- Mg2Zr3BeGe3Te15 (P1): ML-r²SCAN electronic permittivity by r2SCAN 11.5